Estimated by a model fitted to DFT

With ML-r2SCAN+rVV10, we obtain for the InSe(0001) (P6₃/mmc)/TiO₂(101) (I4₁/amd) interface a separation work of 0.3 J/m^2.
Calculations on the orthorhombic Pd₃Te₂(110)/Cu3Au-type HfIr₃(100) interface with ML-r2SCAN+rVV10 yield a separation work of 3.7 J/m^2.
With ML-r2SCAN+rVV10, we obtain for the tetragonal TiGa₃(001)/orthorhombic ScGe(111) interface a separation work of 2.3 J/m^2.
Calculations on P63/mmc Mg(0001) on P4/nmm PrSF(001) with ML-r2SCAN+rVV10 (remark: this method failed a lab check: work of separation) yield a separation work of 0.7 J/m^2.
With ML-r2SCAN+rVV10, we obtain for Fd-3m MgAl2O4(110) on Fm-3m RbCl(110) a separation work of 0.5 J/m^2.
Calculations on the TaN(101̄0) (P6̄m2)/hexagonal MnBi(101̄0) interface with ML-r2SCAN+rVV10 yield a separation work of 1 J/m^2.
With ML-r2SCAN+rVV10, we obtain for the body-centered tetragonal Pa(110)/cubic CdSe(110) interface (remark: this method failed a lab check: work of separation) a separation work of 2 J/m^2.
With ML-r2SCAN+rVV10, we obtain for the CsCl-type TbMg(100)/orthorhombic CoGe₂(201) interface a separation work of 3.1 J/m^2.
With ML-r2SCAN+rVV10, we obtain for the NaCl-type InTe(100)/3R-CuCrO₂(11̄02) interface (remark: this method failed a lab check: work of separation) a separation work of 0.7 J/m^2.
Calculations on the interface between Zr(0001) and BaO(001) (rock salt type) with ML-r2SCAN+rVV10 (remark: this method failed a lab check: a work of adhesion's change between two substrates) yield an ideal work of separation (W_sep) of 1.6 J/m^2.
Calculations on the hexagonal CaP(101̄0)/cubic Mg₂Ge(110) interface with ML-r2SCAN+rVV10 yield a separation work of 1.4 J/m^2.
With ML-r2SCAN+rVV10, we obtain for the interface between Au(001) and VC(110) (rock salt type) (remark: this method has passed no lab check, and failed one on pairs that react) an ideal work of separation (W_sep) of 2.8 J/m^2.
With ML-r2SCAN+rVV10, we obtain for the cubic MgAg(110)/L-Mg₂NF(101) interface (remark: this method failed a lab check: work of separation) a separation work of 1 J/m^2.
Calculations on the TiO₂(101) (I4₁/amd)/trigonal HfS₂(0001) interface with ML-r2SCAN+rVV10 yield a separation work of 0.3 J/m^2.
With ML-r2SCAN+rVV10, we obtain for the CsCl-type YbPd(110)/orthorhombic perovskite KNbO₃(100) interface (remark: this method failed a lab check: work of separation) a separation work of 0.7 J/m^2.
With ML-r2SCAN+rVV10, we obtain for the hexagonal WC(101̄0)/hexagonal NiSb(101̄0) interface a separation work of 1.4 J/m^2.